Ni5AuAl4 (P4/mmm) / ML-r²SCAN / Im(ε) at 633 nm: 11.0
HfRh2Pt (P4/mmm) / ML-r²SCAN / Im(ε) at 633 nm: 15.6
hexagonal Sb₅Y₃Zr (P6₃/mcm, No. 193) / ML-r2SCAN+rVV10 / Im(ε) at 633 nm: 23.2
tetragonal As₃La₄Zn (I4/mmm, No. 139) / ML-r2SCAN+rVV10 / Im(ε) at 633 nm: 8.0
Ba2PtSi3 (Fmmm) / ML-r²SCAN / Im(ε) at 633 nm: 8.0
tetragonal CGaLaY₂ (P4/mmm, No. 123) / ML-r²SCAN / Im(ε) at 633 nm: 18.2
triclinic Ca₂CuGa₂Pt (P1, No. 1) / ML-r²SCAN / Im(ε) at 633 nm: 17.3
YGaGe5SbTe4 (Fmm2) / ML-r2SCAN+rVV10 / Im(ε) at 633 nm: 17.7
triclinic Cr₂MnSb₄Ti (P1̄, No. 2) / ML-r²SCAN / Im(ε) at 633 nm: 18.6
FeNiCoZn (I-4m2) / ML-r²SCAN / Im(ε) at 633 nm: 27.8
orthorhombic NbNi₄Y (Cmmm, No. 65) / ML-r²SCAN / Im(ε) at 633 nm: 26.8
La3MgZn2Co3Cu4Ni (P4/mmm) / ML-r²SCAN / Im(ε) at 633 nm: 19.2